Calculated results with some random noise added

At the approximate DFT-HSE06 level, the N-Si pair (N_O–Si_Hf) in ferroelectric orthorhombic hafnium(IV) oxide (remark: some electrons of N_O–Si_Hf(-3) may be the host's own) shows a binding energy for N_O¹⁻ + Si_Hf²⁻ ⇌ (N_O–Si_Hf)³⁻ (> 0 is attractive) of -0.11 eV.
At the approximate DFT-HSE06 level, the Mg-F pair (Mg_Si–F_i) in alpha-quartz silicon(IV) oxide (remark: Mg_Si–F_i can rearrange into a lower defect; F_i can rearrange into a lower defect) shows a binding energy for Fermi level in the middle of the gap (> 0 is attractive) of -0.82 eV.